We used a machine-learned model to estimate what the named method would give for every value below; these are not calculations or measurements. Some random noise has been added.

Evaluating the pairing energy for neutral pair from neutral constituents (> 0 is attractive) for a pair made of tellurium on the oxygen site and sulfur on the oxygen site in o-hafnium(IV) oxide (Pca2<sub>1</sub>, orthorhombic) with surrogate HSE06 gives about -0.10 eV.
The surrogate HSE06 result for the binding energy (positive if they attract) (between neutral defects) of sulfur replacing oxygen adjacent to carbon replacing oxygen in corundum (alumina) is about 1.3 eV.
Within the surrogate HSE06 approximation, the binding energy (positive if they attract) (between neutral defects) for the Ag_Zr-Sc_i complex in ZrSiO4 (I41/amd) takes the value 7.86 eV.
According to surrogate HSE06, the binding energy E_b (neutral defects, > 0 is attractive) for Na on Ti's site next to interstitial Cr in rutile TiO2 (P42/mnm) equals about 5.5 eV.
Turning to the complex formed by Fe at an interstitial site and a W-for-Al substitution in zincblende AlAs (F-43m, cubic), the surrogate HSE06 binding energy for neutral pair from neutral constituents (positive if bound) amounts to 1.80 eV.
Surrogate HSE06 | Bi on Se's site next to interstitial N in zinc-blende ZnSe (F-43m) | binding energy E$_b$ for neutral defects (positive means attraction) | 1.70 eV
Q: What is the surrogate HSE06 pair binding energy for neutral pair from neutral constituents (isolated defects minus complex) for a pair made of an interstitial vanadium atom and a Co-on-Ti substitution in tetragonal SrTiO3 (#140)? A: 4.9 eV.
Turning to Zn on Si's site next to interstitial Nb in ZrSiO4 (I41/amd), the surrogate HSE06 association energy (energy cost of separating the pair) for neutral pair from neutral constituents amounts to 8.2 eV.
The surrogate HSE06 prediction for the binding energy Eb for neutral defects (positive means attraction) of vanadium in an interstitial position complexed with C in an interstitial position in hafnon (HfSiO4) is 4.1 eV.
The surrogate HSE06 E_bind (isolated defects minus complex) for neutral pair from neutral constituents for substitutional N on the As site complexed with substitutional Bi on the As site in zincblende aluminium arsenide (F-43m) is 0.65 eV.
The surrogate HSE06 data give the E_bind (neutral pair from neutral constituents, energy cost of separating the pair) for a defect pair of iron on the magnesium site and a manganese interstitial defect (Fe_{Mg}–Mnᵢ) in MgO (Fm3̄m, #225) as about 3.5 eV.
We consider a Sr-for-Sc substitution complexed with a Zr-for-Sc substitution in cubic Sc2O3, for which the surrogate HSE06 binding energy (neutral pair from neutral constituents, energy cost of separating the pair) is 4.9 eV.
Based on surrogate HSE06, the pair binding energy for neutral pair from neutral constituents (> 0 is attractive) for Ni on W's site next to interstitial Li in 2H-WSe2 (P63/mmc) is estimated at 1.3 eV.
